Machine-learning estimates for possibly hypothetical materials (not simulated directly).

GeS(100) (Pnma)/MgAl2O4(110) (Fd-3m) junction by ML-r2SCAN+rVV10 (remark: this method failed a lab check) → work of separation 0.6 J/m²
Fm-3m CaF2(111) on Fm-3m MgSe(100) by ML-r2SCAN+rVV10 (remark: this method failed a lab check) → work of separation 0.6 J/m²